# ML estimates for possibly hypothetical materials

ML-r2SCAN+rVV10 with HSE06 band edges gives a film of Ni (001) on Bi₂O₃ (010) an electron barrier of 1.26 eV.
ML-r²SCAN gives a neutral V_Na center in NaZnF₃ (sodium zinc fluoride) [R3̄] (μ_Na at the Na-rich limit) a formation energy of 6.32 eV.
ML-r²SCAN gives the a-SiO₂/a-HfO₂ heterostructure with a ternary oxide interlayer of 75 cation% Al and 25 cation% Sn (remark: a learned potential made the glass; this method failed a lab check; the HfO2 is largely crystalline) a threshold shift of 0.088 V.
ML-r²SCAN gives the (011̄5) surface plane of IrH (iridium hydride) [R3̄m] an adsorption energy of OH by r2SCAN of -0.13 eV.
ML-r²SCAN gives Sn3TaIr2O [Fd-3m] a bulk modulus of 164 GPa.
ML-r²SCAN predicts that intermetallic MgSc₂₁Fe₂₁Mo₇ (012̄) [P1̄] has a surface energy of 1.80 J/m2.
ML-r2SCAN and HSE06 gives BaLa2CuO5 [Pnma] an electronic permittivity of 4.35.
ML-r2SCAN+rVV10 gives the (11-20) surface of In7AlAs8 [P3m1] a surface energy of 0.67 J/m2.
ML-HSE predicts that a V_Cu center in stannite SnBeCu₂S₄ (remark: further charges may be stable) has a transition level above valence band (0/-1) of 0.08 eV.
ML-r2SCAN+U and HSE06 gives LiCo(SO4)F [P-1] an electronic permittivity of 2.50.
ML-r2SCAN+U gives Zr₉Hf₃SeO₂₆ [P1̄] (at 300 kelvin) an isotopically pure lattice thermal conductivity of 4.3 W/(m K).
ML-LDA gives Ti₃BeNb₄C₃ (titanium beryllium niobium carbide) [P1̄] a shear modulus of 102 GPa.